A fitted model's guesses

MgMo3F20 [P-1]
functional: ML-r2SCAN+U
largest spin magnetic moment in an atom-centered sphere: 0.79 Bohr magnetons

ZnCdSe (43.75% Zn)/ZnCdSe (6.25% Zn) heterostructure on a (001) GaAs substrate
functional: ML-HSE06 + SOC
estimated bandgap of the first layer: 1.63 eV